A fitted model's guesses for known or invented materials:

Within ML-r2SCAN+U+rVV10, NbO₄ (No. 58) is found to have a hole effective mass m_p* of 3.2 m_0. Within ML-r²SCAN, NaRa2TcO6 (Fm-3m) is found to have a hole effective mass m_p* of 4 m_0. Within ML-r2SCAN+rVV10, GaPSe3 (Pnma) is found to have a hole effective mass m_p* of 1.0 m_0. Ba₂CaAl₂P₄ (No. 4) was studied in ML-r2SCAN+rVV10, where its hole effective mass m_p* equals 0.8 m_0. Within ML-r²SCAN, Zn₂Cu₃O₄F₂ (No. 139) is found to have a hole effective mass m_p* of 1.6 m_0. RaZnNi₄F₁₂ (No. 2) was studied in ML-r2SCAN+U, where its hole effective mass m_p* equals 12 m_0. KNaZrSe₃ (No. 15) was studied in ML-r2SCAN+rVV10, where its hole effective mass m_p* equals 0.9 m_0. Within ML-r2SCAN+rVV10, RbCu₂AuS₂ (No. 12) is found to have a hole effective mass m_p* of 0.6 m_0. Lu₂HfSnS₆ (No. 146) was studied in ML-r2SCAN+rVV10, where its hole effective mass m_p* equals 1.0 m_0. Within ML-r2SCAN+rVV10, Al₂PSe₄ (No. 126) is found to have a hole effective mass m_p* of 1.6 m_0. Y₂SiO₄(CO₃) (No. 14) was studied in ML-r²SCAN, where its hole effective mass m_p* equals 7 m_0. Within ML-r2SCAN+U+rVV10, Fe₂CoMo₂WO₁₂ (No. 29) is found to have a hole effective mass m_p* of 15 m_0. Cs₂LuPb₂NO₈ (No. 62) was studied in ML-r2SCAN+rVV10, where its hole effective mass m_p* equals 2.2 m_0. Within ML-HSE06 with spin-orbit coupling where it matters, averaged at 300 K, over all directions, AlGaBN3 (P1) is found to have a HSE06 mean hole effective mass m_h* of 1.3 m_0. Within an ML model of a calculation of effective masses (r2SCAN on HSE06's structure, without spin-orbit coupling), MgV₂O₆ (No. 164) is found to have an average effective mass of holes of 2.4 m_0. Within ML-HSE06 with spin-orbit coupling where it matters, averaged at 300 K, over all directions, Cu2HgGeS4 (I-42m) is found to have a HSE06 mean hole effective mass m_h* of 0.8 m_0. La₂GeTe₄ (No. 12) was studied in ML-HSE06 with spin-orbit coupling where it matters, averaged at 300 K, over all directions, where its HSE06 mean hole effective mass m_h* equals 0.6 m_0. CsPa₃O₈ (No. 166) was studied in ML-r2SCAN+rVV10, where its hole effective mass m_p* equals 2.1 m_0. Within ML-r2SCAN+rVV10, K2SnNpS4 (P2/m) is found to have a hole effective mass m_p* of 0.8 m_0. SbF₄ (No. 14) was studied in ML-HSE06 with spin-orbit coupling where it matters, averaged at 300 K, over all directions, where its HSE06 mean hole effective mass m_h* equals 4 m_0. Pb₃O₂(SO₄) (No. 11) was studied in ML-r2SCAN+rVV10, where its hole effective mass m_p* equals 2.9 m_0. Within ML-r2SCAN+U, CdInTiF₆ (No. 1) is found to have a hole effective mass m_p* of 10 m_0. BaCo₂Ti₂O₇ (No. 44) was studied in ML-r2SCAN+U, where its hole effective mass m_p* equals 7 m_0. ZnCaO2 (Pmc21) was studied in ML-r2SCAN, averaged at 300 K, over all directions, where its average effective mass of holes equals 2.6 m_0. K₃ScS₃ (No. 12) was studied in ML-r2SCAN+rVV10, where its hole effective mass m_p* equals 6 m_0. Within ML-r²SCAN, BaGa(BO₃)F₂ (No. 4) is found to have a hole effective mass m_p* of 9 m_0. CaNb₂O₄ (No. 35) was studied in ML-r²SCAN, where its hole effective mass m_p* equals 0.6 m_0. Within ML-r²SCAN, CuV₂O₂(CrO₄)₂ (No. 14) is found to have a hole effective mass m_p* of 5 m_0. Within ML-r²SCAN, Ag₂AlBO₄ (No. 31) is found to have a hole effective mass m_p* of 2.6 m_0. Within ML-r2SCAN+rVV10, Fr₂AgAs (No. 63) is found to have a hole effective mass m_p* of 1.6 m_0. Within ML-r2SCAN+rVV10, Ca2Fe3SnI12 (C2/m) is found to have a hole effective mass m_p* of 5 m_0. Within ML-r2SCAN+U, Ba₂ScFe₃O₈ (No. 123) is found to have a hole effective mass m_p* of 0.8 m_0.